AlCa2Ge (Cmc21) was studied in ML-DFT-r2SCAN, where its dip position in the reflection spectrum equals 478 nm. Within ML-DFT-r2SCAN, Cu2Pd2Sc (C2/m) is found to have a dip position in the reflection spectrum of 542 nm. AgCu2Pd5PtZr2 (P4mm) was studied in ML-DFT-r2SCAN, where its dip position in the reflection spectrum equals 637 nm. Within ML-DFT-r2SCAN, NdYbS3 (Cmcm) is found to have a dip position in the reflection spectrum of 630 nm.